| compound | space group | functional | remark | result |
|---|---|---|---|---|
| Y2Ni2Zn | C2/c | ML-DFT (r2SCAN) | - | rigidity modulus 28.9 GPa |
| Ru2Pd2Rh | R-3m | ML-DFT (LDA) | - | rigidity modulus 124 GPa |
| AlP0.25Sb0.75/Zn0.125Cd0.5625Mg0.3125S0.5Se0.5 on InP(001) | - | ML-HSE06 + spin-orbit coupling | this method failed a lab check | barrier height for holes going from AlP0.25Sb0.75 to Zn0.125Cd0.5625Mg0.3125S0.5Se0.5 1.67 eV |
| Sr2Sb2O6(O2) | P-1 | ML-DFT (r2SCAN) | - | rigidity modulus 33.9 GPa |